Estimates for ideal, clean interfaces

surrogate r²SCAN+rVV10 gives face-centered cubic Au (111) on a hexagonal Cr2AlC (0001) substrate a work of separation of 3.8 J/m².
surrogate r²SCAN+rVV10 predicts that cubic AcH2 (111) on a cubic GaN (111)A substrate (remark: this method failed a lab check: work of separation) has a work of separation of 2.23 J/m².
surrogate r²SCAN+rVV10 gives α-Co2Si (001) on a hexagonal SrAg5 (10-10) substrate a work of separation of 2.14 J/m².
surrogate r²SCAN+rVV10 predicts that tetragonal Y2BiO2 (001) on an orthorhombic ScGe (111) substrate has a work of separation of 1.92 J/m².
surrogate r²SCAN+rVV10 gives oP10-CrB4 (001) on a hexagonal Ru (0001) substrate a work of separation of 5.34 J/m².
surrogate r²SCAN+rVV10 gives hexagonal Ti (0001) on a tetragonal Fe2B (001) substrate a work of separation of 5.48 J/m².
surrogate r²SCAN+rVV10 predicts that P6/mmm TaB2(0001) on Im-3m W(100) has a work of separation of 5.81 J/m².
surrogate r²SCAN+rVV10 gives rhombohedral BaTiO3 (11-20) on a cubic La2O3 (110) substrate a work of separation of 1.33 J/m².
surrogate r²SCAN+rVV10 gives Cd (0001)/PdSi (011) (MnP structure) (remark: this method has passed no lab check, and failed one on pairs that react) a work of separation of 1.58 J/m².
surrogate r²SCAN+rVV10 gives cubic TaIr3 (110) on a cubic Mg2Si (111) substrate (remark: this method failed a lab check: work of separation) a work of separation of 3.96 J/m².
surrogate r²SCAN+rVV10 gives tetragonal FePt (101) on an α-V3S (110) substrate a work of separation of 3.66 J/m².
surrogate r²SCAN+rVV10 gives I4/mmm Pt2Si(101) on I41/a SrMoO4(112) (remark: this method failed a lab check: work of separation) a work of separation of 0.67 J/m².